{"formula": "FrCuMgSiS4", "sg": "Pc", "xc": "ML-DFT (r2SCAN)", "enthalpy of formation [eV atom⁻¹]": -1.1}
{"formula": "KMg4Mn6O15", "sg": "Im-3m", "xc": "ML-hybrid DFT (HSE06)", "estimated energy band gap [eV]": 0.0}